Estimates, from a fitted model

Columns: ML-estimated Young modulus [GPa]; ML-estimated volume per atom [Å³]; ML-estimated hardness [GPa]; ML-estimated bulk modulus K [GPa]
Hf0.82Pt0.18B2: 450, 9.57, 22.1, 259
NbH0.0386C0.9254: 470, 11.03, 20.6, 293
BiGaCo2Zr2: 170, 17.51, 7.3, 130
Tm0.7Ta0.3C: 270, 13.74, 11.3, 179
ScMnTaCrHfSi5: 270, 14.78, 11.0, 162
SnCr2C: 160, 12.86, 2.55, 148
manganese(II) phosphide: 170, 13.02, 7.2, 105
YSi0.5Pd4.5 (P6/mmm): 170, 16.14, 4.58, 154
RuTiAs (F-43m): 200, 14.97, 7.1, 180
MoMn2B4: 400, 8.68, 17.1, 242
VAsPt: 160, 15.17, 6.4, 171
CoIr8: 500, 13.86, 2.71, 335
Fe0.43Rh0.57: 210, 13.43, 2.64, 200
Sn2Pr2Mg: 90, 28.3, 3.10, 57
AlGd3O6 (Cmc2_1): 170, 13.66, 9.2, 145
Pt4AlGd: 190, 16.92, 5.8, 188
Ni4Sb4.5Sn7.5 (Im-3): 100, 22.1, 3.88, 84
Mg2SiS4: 80, 19.82, 3.41, 60
Ti0.9F0.1N: 390, 9.74, 20.8, 272
Hf0.04Ti0.96: 120, 17.80, 2.09, 105
Fe3.73Ge0.27N0.95: 170, 10.85, 7.5, 163
Ba3SbSe2O8N: 71, 16.85, 3.18, 56
Ti0.34V0.66O: 240, 9.83, 10.4, 188
SiC1.017Al0.0141Os0.0009: 420, 10.40, 28.6, 213